{"compound": "Ba4P2O(11-1)", "space_group": "P2_1/c", "method": "ML-r2SCAN", "IP [eV]": 2.23}